SrCa2As2 [P2_1/c], (010) surface by ML-r²SCAN+rVV10 => E_vac − E_VBM 3.4 eV